AgZn$_2$W (space group No. 139) | ML-r2SCAN | incompressibility K 154 GPa
YNbMn4 (space group C2/m) | ML-r2SCAN | incompressibility K 71 GPa
Ba2CuIO4 (space group P4/mmm) | ML-r2SCAN | incompressibility K 68 GPa
Al$_{12}$Ru$_4$Ca$_3$ (space group No. 194) | ML-r2SCAN | incompressibility K 115 GPa
Ca4Cu3As (space group I4/mmm) | ML-r2SCAN | incompressibility K 44 GPa
K$_4$UO$_{11}$C$_3$ (space group No. 176) | ML-r2SCAN | incompressibility K 31 GPa
Laves phase Cu$_3$Mg$_2$Si | ML-r2SCAN | incompressibility K 111 GPa
potassium ditungstate (space group No. 2) | ML-r2SCAN | incompressibility K 35 GPa